A fitted model's guesses for materials that may not exist (not calculations).

[ML-r²SCAN] cubic ZrNi4Cd (1 0 0) surface (F-43m): surface energy = 2.10 J/m²
[ML-r2SCAN+rVV10 with HSE06 band edges] C2/c Pd5B2(11-1) on P4/nmm LaCuOSe(100) (remark: this method failed a lab check): electron barrier = 1.84 eV
[ML-r2SCAN with HSE06 band edges] BaY2O4 (Pnma), F on O's site (remark: further charges may be stable): transition level above valence band (+1/0) = 4.83 eV
[ML-r2SCAN+rVV10] amorphous Si19Ba3Se66As12 (remark: a learned potential made the glass): Young's modulus = 13.1 GPa